Q: What does ML-r²SCAN give for CsNa3Sb2Au2 (131) [Fmmm]?
A: The surface energy per unit area is 0.30 J/m².

Task: estimate the ML-r2SCAN+rVV10 result for Pb(001) on BaF2(110) (fluorite structure) (remark: this method failed a lab check).
Answer: interfacial work of separation 0.23 J/m²